A fitted model's guesses for real and hypothetical materials (not simulated directly)

BaAgLaSe3 (Cmcm, #63) by ML-r2SCAN+rVV10 -> formation enthalpy -1.86 eV atom⁻¹
Hf14Ti6Te10C9S9 (P-3) by ML-r²SCAN -> formation enthalpy -1.25 eV atom⁻¹